ML estimates for real and hypothetical materials

1. BaMnO24Sr7Ti7 (No. 160): ML-r²SCAN+U hole mass 1.96 m₀
2. Zn(0001) on SnO2-terminated BaSnO3(001): ML-r²SCAN+rVV10 (remark: this method failed a lab check) interfacial work of separation 1.07 J/m^2
3. calcium metaphosphate (No. 15), V_O defect: ML-DD-RSH-CAM (remark: further charges may be stable) charge-state transition level (+/0) referenced to the VBM 4.40 eV
4. MgN3O3Sc11Zr3 (No. 164): ML-DFT (PBEsol) ρ(300 K) 81 μΩ cm